Approximate values from a learned model for known or invented materials:

[ML-r2SCAN+rVV10] AgMg(110)/magnesium diboride (10−11) interface (remark: this method failed a lab check): work of separation = 1.94 J/m²